ML-HSE06 predicts that Cd4Fe6Se13 (I-43m) has a predicted energy band gap of 1.89 eV.